# Neural-network predictions for possibly hypothetical materials (not calculations)

ML-r2SCAN gives La2FeBiO6 (space group Fmmm) an effective mass of holes of 1.21 m0. ML-r2SCAN with hybrid band edges predicts that amorphous Ga0.9Al0.1S1.5 on 4H-SiC (remark: a learned potential made the glass; this method failed a lab check) has an electron barrier height of 0.55 eV. ML-r2SCAN+rVV10 gives Tl(0001) on BN(0001) (layered boron nitride structure) (remark: this method failed a lab check) an ideal work of separation (W_sep) of 0.34 J/m2. ML-HSE06 + spin-orbit coupling gives Sn0.09375Si0.90625/Ge0.0625Si0.9375 (substrate: AlAs0.45P0.55(110)) (remark: this method failed a lab check) a valence band offset of Si0.90625Sn0.09375 with respect to Si0.9375Ge0.0625 of 0.17 eV. ML-r2SCAN+rVV10 gives the (110) face of CsInI4 (space group P2_1/c, #14) a γ_surf of 0.13 J/m2. ML-r2SCAN predicts that VO(NbO4) (space group C2, #5) has an estimated E_g of 2.27 eV. ML-r2SCAN gives the Ag host with H solute at T = 900 K a Gibbs free energy of grain boundary segregation of 0.01 eV. ML-r2SCAN gives Ta4ScW2Sn2 (space group I4/mmm, #139) a bulk modulus B_0 of 160 GPa. ML-r2SCAN predicts that Dy3Hf2SbSe2S3O8 (space group R3m) has a static dielectric constant ε_0 of 18.9. ML-r2SCAN predicts that the (001) face of Pd2Ru (space group I4/mmm, #139) has an E_vac − E_F of 4.79 eV. ML-HSE06 + spin-orbit coupling gives GaSb0.5625As0.4375/Al0.875In0.125As (substrate: InP(001)) (remark: this method failed a lab check) a conduction band offset of In0.125Al0.875As with respect to GaAs0.4375Sb0.5625 of 0.17 eV. ML-r2SCAN gives Si0.52Zr0.48O2 glass (remark: a learned potential made the glass) a static k value of 10.1. ML-r2SCAN gives Nb3Ga2/4H-SiC (0001) an interfacial energy γ of 2.22 J/m2. ML-HSE06 gives K3Ca2NiF9 (space group P-3m1, #164) an estimated E_g of 6.80 eV. ML-r2SCAN+rVV10 predicts that VHTe3 (2L) (remark: this method failed a lab check) has an interfacial work of separation of 0.331 J/m2. ML-r2SCAN predicts that La6Sc12Co17Sb3 (space group R3m, #160) has a bulk modulus B_0 of 80 GPa.